{"compound": "monoclinic Ru3AsN", "space_group": "Cm, No. 8", "method": "ML-r2SCAN meta-GGA", "rigidity modulus [GPa]": 98}
{"compound": "triclinic Ba2Pd3Ta2O13(010) surface", "space_group": "P-1, No. 2", "method": "ML-r2SCAN meta-GGA", "E_surf [J m-2]": 1.03}
{"compound": "Fm-3m Ag(111) on I4/mcm RbN3(100)", "method": "ML-r2SCAN+rVV10 with HSE06 band edges", "remark": "this method failed a lab check", "φ_Bn [eV]": 2.62}
{"compound": "K13Fe17O32", "space_group": "R3", "method": "ML-r2SCAN+U", "heat of formation [eV atom⁻¹]": -1.74}